Mn3WO5Cl2 (P1)
functional: ML-r2SCAN meta-GGA
VB1–VB2 splitting: 0.150 eV

CaCu2SiSe4 (I-42m)
functional: ML-r2SCAN+rVV10
VB1–VB2 splitting: 0.336 eV

Al2GeO4 (Ama2)
functional: ML-r2SCAN meta-GGA
VB1–VB2 splitting: 0.103 eV

Fe2Au5F21 (iron gold fluoride) (P-1)
functional: ML-r2SCAN meta-GGA
VB1–VB2 splitting: 0.012 eV

C8H7IO (P-1)
functional: ML-r2SCAN+rVV10
VB1–VB2 splitting: 0.046 eV

Mg3OF4 (Cc)
functional: ML-r2SCAN meta-GGA
VB1–VB2 splitting: 0.014 eV

BaMn2Pb2Br10 (barium manganese lead bromide) (P-1)
functional: ML-r2SCAN+rVV10
VB1–VB2 splitting: 0.025 eV

Sr6NpPa2Ag9Te18 (C2/m)
functional: ML-r2SCAN+rVV10
VB1–VB2 splitting: 0.104 eV